| Formula | Symmetry | Method | Static εr |
|---|---|---|---|
| Tb(BF4)3 | P63/m | ML-r2SCAN | 4.58 |